# Machine-learning estimates for real and hypothetical materials (not calculations)

With ML-HSE06 hybrid DFT, we obtain for H$_{\mathrm{N}}$ in monoclinic C$_{5}$H$_{3}$N$_{2}$S$_{2}$ [P2$_{1}$, no. 4] (remark: further charges may be stable) a (+1/0) charge transition level above the VBM of 0.10 eV.
Calculations on the (101) face of tetragonal Ba$_{4}$SrPbS$_{7}$ [I4, no. 79] (from the bulk band edges) with ML-HSE06 hybrid DFT yield an ionization potential (IP) of 5.20 eV.
With ML-r2SCAN+rVV10, we obtain for triclinic K$_{2}$Rb$_{2}$La$_{2}$ScIrS$_{8}$ [P1, no. 1] an effective mass of electrons of 1.78 mₑ.
Calculations on monoclinic MgPdIn$_{3}$ [P2$_{1}$/c, no. 14] with ML-r2SCAN+rVV10 yield a bulk modulus B of 66 GPa.
With ML-r2SCAN meta-GGA, we obtain for tetragonal La$_{2}$Co$_{4}$GaSn$_{3}$ [P$\bar{4}$m2, no. 115] a bulk modulus B of 84 GPa.
With ML-r2SCAN meta-GGA, we obtain for PdTiO4 [C2/c] (temperature: 300) an average lattice thermal conductivity κ$_{L}$ at room temperature without isotope scattering (Boltzmann transport equation, r2SCAN) of 13.8 W/m·K.
Calculations on melt-quenched amorphous Si$_{25.8}$Ta$_{9.5}$O$_{43.3}$N$_{21.3}$ with ML-r2SCAN meta-GGA (remark: a learned potential made the glass) yield an estimated bandgap energy with band tails included of 2.40 eV.
Calculations on the (01$\bar{1}$2) face of rhombohedral Sc$_{5}$Ga$_{2}$C$_{3}$ [R$\bar{3}$m, no. 166] with ML-r2SCAN meta-GGA yield a work function Φ of 3.25 eV.
Calculations on BaZrO3/Ba0.5Sr0.5ZrO3 on La0.5Bi0.5In0.5Y0.5O3(001) with an ML model of a dielectric-dependent hybrid with spin–orbit coupling (remark: this method failed a lab check) yield a valence-band edge of BaZrO$_{3}$ above that of Ba$_{0.5}$Sr$_{0.5}$ZrO$_{3}$ of 0.06 eV.
With ML-r2SCAN meta-GGA, we obtain for monoclinic Y$_{5}$Ga$_{2}$Pb$_{13}$ [Pm, no. 6] a free-carrier plasma frequency of 3.79 eV.
Calculations on the (100) surface of BaSiN2 [P21/c] with ML-r2SCAN meta-GGA yield a ΔE$_{ads}$(N$_{2}$) at the r²SCAN level of 1.52 eV.
With ML-HSE06 hybrid DFT, we obtain for O$_{\mathrm{F}}$ in tetragonal SrZnF$_{4}$ [I4$_{1}$/a, no. 88] (remark: further charges may be stable) an acceptor ionization energy (0/-1) of 3.60 eV.
Calculations on triclinic Ba$_{5}$Mg$_{2}$Al$_{2}$SiSe$_{12}$ [P$\bar{1}$, no. 2] with ML-r2SCAN+rVV10 yield an effective mass of electrons of 0.88 mₑ.
Calculations on single-layer MoTe$_{2}$ contacted by Mo (100) with ML-r2SCAN+rVV10 yield an unrelaxed W$_{sep}$ of 2.05 J m⁻².
With ML-r2SCAN+rVV10, we obtain for paired Cs-on-Sn and Sn-on-Cs antisites in cubic Cs$_{8}$SnSb$_{4}$ [Fd$\bar{3}$m, no. 227] (charge: 0) a formation energy of a close antisite pair of 2.05 eV.
Calculations on amorphous Al48Mg32Si20 oxide with an ML model of a learned potential yield a volumetric mass density of 2.75 g/cc.
With ML-r2SCAN+D4, we obtain for the (0001) face of trigonal Ti$_{2}$GeTe$_{2}$ [P$\bar{3}$c1, no. 165] a work function Φ of 5.15 eV.
Calculations on ZrZnGaF9 [P2/m] with ML-HSE06 hybrid DFT yield an estimated band gap of 7.65 eV.
Calculations on the (103) surface of InSnSb2 [P-4m2] with ML-r2SCAN+rVV10 yield a surface energy per unit area of 0.52 J m⁻².
With ML-r2SCAN meta-GGA, we obtain for paired La-on-Zn and Zn-on-La antisites in orthorhombic LaZn$_{2}$VO$_{6}$ [Cmcm, no. 63] (charge: 0) a formation energy of a close antisite pair of 2.28 eV.
Calculations on melt-quenched amorphous In$_{13.7}$W$_{11.1}$Ga$_{3.9}$Sn$_{3.9}$O$_{67.4}$ with ML-r2SCAN with HSE06's shift (remark: a learned potential made the glass; this method failed a lab check) yield an estimated Tauc band gap of 3.78 eV.
With ML-r2SCAN meta-GGA, we obtain for Hf at infinite dilution in hexagonal zirconium (Zr) [P6$_{3}$/mmc, no. 194] a dissolution energy from the elemental solute of 0.12 eV.
Calculations on the (001) face of tetragonal Li$_{2}$MgSiS$_{4}$ [I$\bar{4}$2m, no. 121] with ML-r2SCAN+rVV10 yield an ionization potential (IP) of 5.17 eV.
Calculations on orthorhombic indium antimonate (InSbO$_{4}$) [Cmmm, no. 65] with ML-r2SCAN, quasi-harmonic to first order yield an average linear CTE at room temperature (r2SCAN) of 4.2 ppm/°C.